At the ML model of a dielectric-dependent hybrid+SOC level, the interface of PbZr0.5Ti0.5O3 with Sr0.5Pb0.5HfO3, strained to SrTiO3 (001) (remark: this method failed a lab check) shows a valence band offset of PbZr0.5Ti0.5O3 with respect to Sr0.5Pb0.5HfO3 of 0.12 eV.

At the ML-r2SCAN+rVV10 level, a neutral S vacancy in Ta2S2O11 (R-3m) (S-rich) shows an E_form of 8.65 eV.